Estimates from a network trained on simulations for known or invented materials.

- Fe2BAs3O12 (P63/m): ML-HSE06 clamped-ion polarisability 23.2 Å³ per formula unit
- HfMg2Be4Ge2S12 (Pmc21, no. 26): ML-r2SCAN clamped-ion polarisability 53.7 Å³ per formula unit
- Sr3GeS4 (Pmmm, no. 47): ML-r2SCAN+rVV10 and PBEsol+U clamped-ion polarisability 31.8 Å³ per formula unit
- La2NiWO6 (R-3, no. 148): ML-HSE06 clamped-ion polarisability 17.7 Å³ per formula unit
- Ca2SrF6 (P42/mnm, no. 136): ML-r2SCAN+U and HSE06 clamped-ion polarisability 8.8 Å³ per formula unit
- C6H12MnO14As2 (P-1, no. 2): ML-r2SCAN+U+rVV10 and HSE06 clamped-ion polarisability 28.8 Å³ per formula unit
- CsHg(NO3)Br2 (P63/mmc, no. 194): ML-r2SCAN+rVV10 and HSE06 clamped-ion polarisability 17.6 Å³ per formula unit
- C3H3MnRbO6 (P213, no. 198): ML-HSE06 clamped-ion polarisability 13.4 Å³ per formula unit